1. ScHfCN in R3m: ML-r²SCAN bulk modulus B_0 220 GPa
2. Cu₂ZrTe₃ in P2₁/m, (103̄) face: ML-r2SCAN+rVV10 surface energy 0.28 J/m2
3. BaGa₂As₂ in P2₁/c, (121) face: ML-r2SCAN+rVV10 ionization potential (IP) 3.93 eV
4. BaMg2Si3N6 in I-42d, at 300 K: ML-r²SCAN lattice thermal conductivity without isotope scattering 10.0 W m-1 K-1
5. ScFeRu₂ in Fm3̄m: ML-r²SCAN plasma frequency 4.58 eV
6. BaCaSn in Pnma, temperature: 300 K: ML-r²SCAN lattice thermal conductivity without isotope scattering 1.70 W m-1 K-1
7. Be13C5N2 in R3m, Be and C on each other's sites, charge: 0: ML-r²SCAN formation energy of a pair of neighbouring anti-site defects 4.06 eV
8. ZnSc₂O₄ in P4₁22: ML-r2SCAN+U effective mass of holes 3.3 m0
9. a-HfO₂/Sr₃Ti interface: ML-r²SCAN (remark: a learned potential made the glass) unrelaxed work of adhesion 2.84 J/m2
10. Cr₆RuSi in Pm3̄: ML-r²SCAN bulk modulus B_0 133 GPa
11. La₆Zn₂₃Rh in Fm3̄m, neutral Vac_La defect, La-rich growth conditions: ML-r²SCAN formation energy 2.96 eV
12. a-HfSiO₄/Ta₃Re interface, with 4.5 interfacial O atoms per nm²: ML-r²SCAN (remark: a learned potential made the glass) unrelaxed work of adhesion 1.97 J/m2
13. AgGaAlP₅ in I4̄, Vac_Ga defect: ML-DD-RSH-CAM (remark: further charges may be stable) ε(0/−) − E_v 0.57 eV
14. PdTe₂(0001) (P3̄m1) grown on Bi₂TeO₆(010) (Cmce): ML-r2SCAN+rVV10 (remark: this method failed a lab check) work of separation 0.57 J/m2
15. In0.3125Ga0.6875As0.875P0.125/Ge on GaSb(001): ML-HSE06 + SOC (remark: this method failed a lab check) band offset CBM(Ge) − CBM(In₀.₃₁₂₅Ga₀.₆₈₇₅As₀.₈₇₅P₀.₁₂₅) -0.05 eV
16. TaAlS₄ in R3̄m: ML-r2SCAN+rVV10 effective mass of holes 0.82 m0